| compound | space group | system | method | remark | result |
|---|---|---|---|---|---|
| (10$\bar{1}$) Y$_{4}$GeAsS$_{2}$ surface | P2/m | - | an ML model of the study of adsorption in HSE06+D4 (starting from r²SCAN's structures) | - | adsorption energy ΔE_S calculated with HSE06+D4 -1.48 eV |
| Ba$_{3}$YPd$_{3}$Si$_{20}$ (barium yttrium palladium silicide) | Pm$\bar{3}$n | - | ML-r²SCAN | - | predicted band gap 0.00 eV |
| Mo$_{2}$IrB$_{2}$ (molybdenum iridium boride) | Pnnm | (001) face | ML-r²SCAN | - | CO adsorption energy using the regularized-restored SCAN (r²SCAN) functional -2.30 eV |
| a-La$_{2}$O$_{3}$-B$_{2}$O$_{3}$-Ta$_{2}$O$_{5}$-HfO$_{2}$ (35.5 mol% B$_{2}$O$_{3}$, 18.2 mol% HfO$_{2}$ and 10.9 mol% Ta$_{2}$O$_{5}$, balance La$_{2}$O$_{3}$) | - | - | ML-r²SCAN+rVV10 | a learned potential made the glass | Young's modulus 78 GPa |
| NiSn$_{3}$P$_{4}$ (nickel tin phosphide) | Pmc2$_{1}$ | - | ML-r²SCAN | - | shear modulus G 38.9 GPa |
| amorphous Ge21Sb31Se48 | - | - | ML-r²SCAN+D3 | a learned potential made the glass | predicted electronic gap not counting tail states 1.28 eV |
| Ge(111)/Nb$_{3}$Ga interface | - | - | ML-r²SCAN | - | interface energy 0.39 J m⁻² |
| C$_{6}$H$_{12}$FeN$_{8}$O$_{8}$ | P$\bar{1}$ | - | ML-r²SCAN+rVV10 | - | bulk modulus K 25.4 GPa |
| CaY3Pd8 | P3m1 | - | ML-r²SCAN | - | shear modulus G 41.5 GPa |
| Ba$_{7}$NiW$_{8}$O$_{32}$ (barium nickel tungsten oxide) | P1 | - | ML-B3LYP | without LO-TO splitting | top zone-centre optical mode 973 cm-1 |
| amorphous SiO$_{2}$/HfO$_{2}$ gate stack with 50% Ta–50% Zr oxide dipole layer | - | - | ML-r²SCAN | a learned potential made the glass; this method failed a lab check; the HfO2 is largely crystalline | Vth change -0.115 V |
| CaSc2S4 | Pnma | Y on Ca's site | ML-r²SCAN with HSE06 band edges | further charges may be stable | (+1/0) charge transition level above the VBM 2.24 eV |
| Zr$_{3}$MoN$_{5}$ (zirconium molybdenum nitride) | P4mm | - | ML-r²SCAN | - | free-carrier plasma frequency 3.53 eV |
| a-Y$_{2}$O$_{3}$-SiO$_{2}$-La$_{2}$O$_{3}$ (34 mol% Y$_{2}$O$_{3}$ and 4.9 mol% La$_{2}$O$_{3}$, balance SiO$_{2}$) | - | - | an ML model of a learned potential | - | ρ$_{mass}$ 4.16 g/cm³ |
| IrO$_{2}$(110) contact to ML WS$_{2}$ | - | - | ML-r²SCAN+rVV10 with HSE06 band edges | this method failed a lab check | n-type Schottky barrier 1.56 eV |
| ScLuO$_{3}$ (scandium lutetium oxide) | Pnma | - | ML-r²SCAN+rVV10 | - | formation energy from the elements -3.88 eV atom⁻¹ |